At the ML-r2SCAN with HSE06's shift level, a-ZrO1.41N0.4 (remark: a learned potential made the glass; this method failed a lab check) shows an estimated Tauc gap of 3.54 eV.
According to ML-r2SCAN+U, YCr(LaO3)2 (No. 148) (absolute temperature 300 K) has an isotopically pure lattice thermal conductivity of 2.12 W/(m K).
According to ML-r2SCAN+rVV10, the (001) surface of barium triselenide (BaSe3) (No. 11) has an ionization potential of 5.29 eV.
According to ML-DFT (r2SCAN), Nb3Be4 (No. 71) has a bulk modulus of 170 GPa.
According to ML-HSE06 + spin-orbit coupling, Hg0.25Zn0.75S0.5625Se0.4375/InxAl1−xP (x = 0.875), coherently strained to (001)-oriented InP (remark: this method failed a lab check) has an electron barrier from the first layer into the second of 0.28 eV.
At the ML-DFT (r2SCAN) level, Ti in Ir at 900 K shows a free energy of segregation to grain boundaries of -0.19 eV.
At the ML-DFT (r2SCAN) level, a-Y2O3–ZrO2–SiO2 (43.9 mol% Y2O3, 37.4 mol% ZrO2, 18.7 mol% SiO2) (remark: a learned potential made the glass) shows a static dielectric constant of 18.0.
At the ML-r2SCAN+rVV10 level, a-Si0.91Ga0.09O1.19N0.51 (remark: a learned potential made the glass) shows a density of 2.69 g/cm³.
According to ML-HSE06 + spin-orbit coupling, In0.8125Al0.1875As0.5P0.5/InAs, coherently strained to (110)-oriented GaSb (remark: this method failed a lab check) has a hole barrier from the first layer into the second of -0.16 eV.
At the ML-r2SCAN+rVV10 level, the (111) surface of NaOH·H2O (C2/m) shows an ionization potential of 5.41 eV.
According to ML-DFT (r2SCAN), LiAl3GaAs3O14 (No. 166) has a static dielectric constant of 10.6.
According to ML-DFT (PBEsol), Ca4LaAg5 (No. 123) has an estimated band gap of 0.00 eV.
At the ML-HSE06 + spin-orbit coupling level, AlxGa1−xAs (x = 0.375)/Si1−xGex (x = 0.8125), coherently strained to (001)-oriented Si0.5Ge0.5 (remark: this method failed a lab check) shows an electron barrier from the first layer into the second of -0.13 eV.
At the ML-r2SCAN, quasi-harmonic to first order level, HfTi2N3 (P-3m1) shows a mean linear thermal expansion at 300 K by r2SCAN of 7.4 10⁻⁶/K.
According to ML-DFT (r2SCAN), a neutral O vacancy in LiCuAl2O4 (No. 9) (O-rich conditions) has a formation energy of 5.67 eV.
According to ML-GW (G0W0@r2SCAN), Cu2BiFeO4 (P-3m1) has an estimated band gap of 1.05 eV.
At the ML-DFT (r2SCAN) level, a neutral N vacancy in Sc3NiN (Pm-3m) (N-rich) shows a formation energy of 4.39 eV.
At the ML model of the study of adsorption in HSE06 (starting from r2SCAN's structures) level, the (001) surface of TiV2S4 (No. 12) shows an adsorption energy of CO by HSE06 of -1.01 eV.
At the ML-r2SCAN+rVV10 level, the Nd(0001)/CaAl4O7(11-1) interface (remark: this method failed a lab check) shows a work of separation of 1.85 J/m².
At the ML-r2SCAN+U level, CuCd2O3 (No. 71) shows an estimated band gap of 0.47 eV.
At the ML-r2SCAN+rVV10 level, the (013) surface of Hf2Zn3GaO (Pnma) shows a surface energy of 1.69 J/m2.
At the ML-DFT (r2SCAN) level, Sc2PdGa2 (No. 127) shows an estimated band gap of 0.00 eV.
According to ML-r2SCAN+rVV10, Ba3Ca3In3Cu3Se8S4 (I-4) has a formation energy of -1.45 eV/atom.
At the ML-RPBE level, the (10-11) surface of La2HfN3 (No. 164) shows an adsorption energy of H by RPBE of -0.64 eV.